# Learned estimates of DFT results for real and hypothetical materials (not simulated directly)

CdGa4As4Te in R3m, Cd vacancy, in the growth that favours it most / ML-r2SCAN with HSE06 band edges (remark: further charges may be stable) / formation energy with the Fermi level at midgap 0.61 eV
Sr2Ge3O8 in No. 12, As_Ge center, in the growth regime where the defect forms most readily / ML-r2SCAN with HSE06 band edges (remark: further charges may be stable) / formation energy with the Fermi level at midgap 0.13 eV
SrB2O4 in Pbcn, N on O's site / an ML model of the study of a defect (r2SCAN, against HSE06's band edges) (remark: further charges may be stable) / defect formation energy at mid-gap under the most favorable growth conditions 2.05 eV
Ti3Si7O20 in No. 65, Si_i center, in the growth regime where the defect forms most readily / ML-r2SCAN with HSE06 band edges (remark: further charges may be stable) / formation energy with the Fermi level at midgap 0.68 eV
InAlSeS2 in No. 9, Mg_Al center, in the growth regime where the defect forms most readily / ML-r2SCAN+rVV10 with HSE06 band edges (remark: further charges may be stable) / formation energy with the Fermi level at midgap 0.77 eV
AgY4F13 in No. 82, Y_Ag center, in the growth regime where the defect forms most readily / ML-r2SCAN with HSE06 band edges (remark: further charges may be stable) / formation energy with the Fermi level at midgap 2.40 eV
SrHf3PbO8 in No. 2, Cr_Hf center, in the growth regime where the defect forms most readily / ML-r2SCAN+rVV10 with HSE06 band edges (remark: further charges may be stable) / formation energy with the Fermi level at midgap 0.97 eV
TlVO(SO4)2 in No. 19, Si_V center, in the growth regime where the defect forms most readily / ML-r2SCAN with HSE06 band edges (remark: further charges may be stable) / formation energy with the Fermi level at midgap 2.54 eV
GaS (gallium monosulfide) in No. 194, Bi_S center, in the growth regime where the defect forms most readily / ML-r2SCAN+rVV10 with HSE06 band edges (remark: further charges may be stable) / formation energy with the Fermi level at midgap 1.32 eV
CaLa4Cl9 in No. 5, La_Ca center, in the growth regime where the defect forms most readily / ML-r2SCAN with HSE06 band edges (remark: further charges may be stable) / formation energy with the Fermi level at midgap -0.16 eV
Ba3(AsO4)2 (barium orthoarsenate) in No. 166, Ag_i center / an ML model of the study of a defect (r2SCAN, against HSE06's band edges) (remark: further charges may be stable) / defect formation energy at mid-gap under the most favorable growth conditions 2.67 eV
Na3CoO2 in P42/mnm, interstitial O, in the growth that favours it most / ML-r2SCAN with HSE06 band edges (remark: further charges may be stable) / formation energy with the Fermi level at midgap 0.97 eV
Ba4LaSbSe4 in No. 87, F_Se center, in the growth regime where the defect forms most readily / ML-r2SCAN with HSE06 band edges (remark: further charges may be stable) / formation energy with the Fermi level at midgap 0.18 eV
Sr2YSbO6 in P21/c, Li on Sr's site, in the growth that favours it most / ML-r2SCAN with HSE06 band edges (remark: further charges may be stable) / formation energy with the Fermi level at midgap 0.47 eV
Cu2CdSnSe2S2 in No. 42, Li_Cd center, in the growth regime where the defect forms most readily / ML-r2SCAN with HSE06 band edges (remark: further charges may be stable) / formation energy with the Fermi level at midgap 0.29 eV
CdTe in F-43m, Cd vacancy, in the growth that favours it most / ML-r2SCAN with HSE06 band edges (remark: further charges may be stable) / formation energy with the Fermi level at midgap 1.12 eV
BiAlMoO6 in No. 33, V_Bi center, in the growth regime where the defect forms most readily / ML-r2SCAN with HSE06 band edges (remark: further charges may be stable) / formation energy with the Fermi level at midgap 2.97 eV
LiPSeS2 in C2/m, Se vacancy, in the growth that favours it most / ML-r2SCAN+rVV10 with HSE06 band edges (remark: further charges may be stable) / formation energy with the Fermi level at midgap 0.83 eV
AlPS4 (aluminium thiophosphate) in No. 142, Hf_Al center, in the growth regime where the defect forms most readily / ML-r2SCAN with HSE06 band edges (remark: further charges may be stable) / formation energy with the Fermi level at midgap 1.68 eV
TmWO4Cl in No. 2, O_i center, in the growth regime where the defect forms most readily / ML-r2SCAN with HSE06 band edges (remark: further charges may be stable) / formation energy with the Fermi level at midgap 2.93 eV
BaPdSc2O6 in No. 2, N_Ba center, in the growth regime where the defect forms most readily / ML-r2SCAN+rVV10 with HSE06 band edges (remark: further charges may be stable) / formation energy with the Fermi level at midgap 4.66 eV
BaGa(BO3)F2 in P63/m, Be on B's site, in the growth that favours it most / ML-r2SCAN with HSE06 band edges (remark: further charges may be stable) / formation energy with the Fermi level at midgap 1.02 eV
Y3Sc2Al3O12 garnet, Mg_Al center, in the growth regime where the defect forms most readily / ML-r2SCAN with HSE06 band edges (remark: further charges may be stable) / formation energy with the Fermi level at midgap 0.04 eV